# Approximate values from a learned model for possibly hypothetical materials

ML-HSE06 run on C6H4Ag2N2O5 (space group No. 14), N monovacancy (VN) (remark: further charges may be stable) finished: transition level above valence band (0/-1) = 1.60 eV
ML-r2SCAN with HSE06 band edges run on AgAsS2 (space group No. 9), substitutional Ge on the As site (GeAs) (remark: further charges may be stable) finished: transition level above valence band (0/-1) = 0.54 eV
ML-r2SCAN with HSE06 band edges run on yttrium oxide (Y2O3) (space group No. 62), substitutional vanadium on the Y site (remark: further charges may be stable) finished: transition level above valence band (0/-1) = 3.49 eV
ML-DD-RSH-CAM run on Cs7AsTe2 (space group P2/m), As vacancy (remark: further charges may be stable) finished: transition level above valence band (0/-1) = 2.22 eV